{"compound": "GaSr2SbSe5", "space_group": "Cmc2_1, No. 36", "method": "ML-hybrid DFT (HSE06)", "predicted band-gap energy [eV]": 1.46}
{"compound": "MnTl3K4O8", "space_group": "C2/m, No. 12", "method": "ML-GW (G0W0@r²SCAN)", "predicted band-gap energy [eV]": 1.51}
{"compound": "LaNIrSbP", "space_group": "P4/nmm, No. 129", "method": "ML-hybrid DFT (HSE06)", "predicted band-gap energy [eV]": 0.00}
{"compound": "Ca7H12F2", "space_group": "P-6, No. 174", "method": "ML-GW (G0W0@r²SCAN)", "predicted band-gap energy [eV]": 6.25}
{"compound": "TiYSbO6", "space_group": "C2, No. 5", "method": "ML-hybrid DFT (HSE06)", "predicted band-gap energy [eV]": 4.64}
{"compound": "Ir2Sn2Al4Mn4Sc", "space_group": "Cmcm, No. 63", "method": "ML-hybrid DFT (HSE06)", "predicted band-gap energy [eV]": 0.00}
{"compound": "Ac3Se4", "space_group": "I-43d, No. 220", "method": "ML-hybrid DFT (HSE06)", "predicted band-gap energy [eV]": 0.00}
{"compound": "CaLa2F8", "space_group": "C2/m", "method": "ML-PBE0", "predicted band-gap energy [eV]": 9.88}
{"compound": "Sr6SeSCl6", "space_group": "P1, No. 1", "method": "ML-hybrid DFT (HSE06)", "predicted band-gap energy [eV]": 1.36}
{"compound": "Cd2OF2", "space_group": "Ibca, No. 73", "method": "ML-hybrid DFT (HSE06)", "predicted band-gap energy [eV]": 2.35}
{"compound": "TiTl4S8", "space_group": "R3, No. 146", "method": "ML-hybrid DFT (HSE06)", "predicted band-gap energy [eV]": 1.34}
{"compound": "Cu2GaMo2O6N", "space_group": "P-42m, No. 111", "method": "ML-hybrid DFT (HSE06)", "predicted band-gap energy [eV]": 1.61}
{"compound": "Sr3Ge6O12N2", "space_group": "Cm", "method": "ML-hybrid DFT (HSE06)", "predicted band-gap energy [eV]": 4.44}
{"compound": "RaKAsS4", "space_group": "P2_1/m, No. 11", "method": "ML-hybrid DFT (HSE06)", "predicted band-gap energy [eV]": 2.99}
{"compound": "Mo2Bi3YO12", "space_group": "C2/c, No. 15", "method": "ML-hybrid DFT (HSE06)", "predicted band-gap energy [eV]": 3.92}
{"compound": "Ga2V3AlO12", "space_group": "C222_1, No. 20", "method": "ML-hybrid DFT (HSE06)", "predicted band-gap energy [eV]": 4.67}